Estimates for ideal, clean interfaces

## cubic TaN(100) grown on PdSb2(100)
ML-predicted r2SCAN+rVV10 results
work of separation (WoS): 1.21 J m-2

## I4/mcm Ta5Ge3(101) on R-3m PdCoO2(0001)
ML-predicted r2SCAN+rVV10 results
work of separation (WoS): 5.12 J m-2

## ZrSi2(001) grown on YZn(100)
ML-predicted r2SCAN+rVV10 results
work of separation (WoS): 2.61 J m-2

## P42/mnm RuO2(110) on P42/mmc PtS(101)
ML-predicted r2SCAN+rVV10 results
remark: this method failed a lab check: work of separation
work of separation (WoS): 1.2 J m-2

## Fm-3m NdSb(100) on Fm-3m Al(111)
ML-predicted r2SCAN+rVV10 results
work of separation (WoS): 1.14 J m-2

## Al(100) grown on ThCu2P2(0001)
ML-predicted r2SCAN+rVV10 results
remark: this method failed a lab check: work of separation
work of separation (WoS): 1.46 J m-2

## Ta2N(10-10) grown on Ni3Si(110)
ML-predicted r2SCAN+rVV10 results
work of separation (WoS): 4.36 J m-2

## B6O(0001) grown on Na2S(111)
ML-predicted r2SCAN+rVV10 results
work of separation (WoS): 0.42 J m-2

## Au(111) grown on tetragonal GeO2(101)
ML-predicted r2SCAN+rVV10 results
remark: this method failed a lab check: work of separation
work of separation (WoS): 0.74 J m-2

## Zr(0001)/spinel-type MgAl2O4(001) interface
ML-predicted r2SCAN+rVV10 results
remark: this method failed a lab check: a work of adhesion's change between two substrates
interfacial cleavage energy: 1.39 J m-2

## KNiF3(100) grown on Bi2TeO6(010)
ML-predicted r2SCAN+rVV10 results
work of separation (WoS): 1.19 J m-2

## Pm-3m Fe4N(100) on Pm-3m NdCd(110)
ML-predicted r2SCAN+rVV10 results
work of separation (WoS): 2.97 J m-2

## CoPt(101) grown on Cu(110)
ML-predicted r2SCAN+rVV10 results
work of separation (WoS): 3.24 J m-2

## Na(110)/C-terminated ζ-Fe2N-type W2C(110) interface
ML-predicted r2SCAN+rVV10 results
remark: this method has passed no lab check, and failed one on pairs that react
interfacial cleavage energy: 1.46 J m-2

## Fm-3m Co2MnGa(110) on Pnma Sb2Se3(100)
ML-predicted r2SCAN+rVV10 results
remark: this method failed a lab check: work of separation
work of separation (WoS): 1.71 J m-2

## C2/m Ni3Sn4(100) on P-31m Ta2N(10-10)
ML-predicted r2SCAN+rVV10 results
work of separation (WoS): 3.53 J m-2